Q: What does ML-HSE06+SOC give for the In₀.₃₁₂₅Ga₀.₆₈₇₅As₀.₃₇₅Sb₀.₆₂₅/InAlAs (In fraction 0.5625) heterojunction, strained to In₀.₇₅Al₀.₂₅As (001) (remark: this method failed a lab check)?
A: The electron barrier from the first layer into the second is 0.04 eV.

Task: estimate the ML-HSE06+SOC result for the InAlAs (In fraction 0.1875)/SiGe (Ge fraction 0.21875) heterojunction, strained to Si₀.₅₆₂₅Ge₀.₄₃₇₅ (110) (remark: this method failed a lab check).
Answer: electron barrier from the first layer into the second -0.04 eV

Task: estimate the ML-HSE06+SOC result for In0.5Al0.5As/GaAs0.8125Sb0.1875 on GaSb(001) (remark: this method failed a lab check).
Answer: electron barrier from the first layer into the second -0.37 eV

Q: What does ML-HSE06+SOC give for the In₀.₆₂₅Ga₀.₃₇₅As₀.₆₈₇₅P₀.₃₁₂₅/GaAsP (P fraction 0.1875) heterojunction, strained to In₀.₅Al₀.₅P (001) (remark: this method failed a lab check)?
A: The electron barrier from the first layer into the second is 0.38 eV.

Task: estimate the ML-HSE06+SOC result for Al0.3125Ga0.6875As/Ge0.9375Sn0.0625 on Si0.75Ge0.25(001) (remark: this method failed a lab check).
Answer: electron barrier from the first layer into the second -0.14 eV

Q: What does ML-HSE06+SOC give for the In₀.₁₂₅Al₀.₃₁₂₅Ga₀.₅₆₂₅P/GaP heterojunction, strained to GaP (001) (remark: this method failed a lab check)?
A: The electron barrier from the first layer into the second is 0.22 eV.

Task: estimate the ML-HSE06+SOC result for In0.375Ga0.625As/Al0.3125Ga0.6875As0.375Sb0.625 on GaSb(001) (remark: this method failed a lab check).
Answer: electron barrier from the first layer into the second 0.74 eV

Q: What does ML-HSE06+SOC give for the InGaAs (In fraction 0.8125)/AlAsSb (Sb fraction 0.1875) heterojunction, strained to GaAs (001) (remark: this method failed a lab check)?
A: The electron barrier from the first layer into the second is 0.64 eV.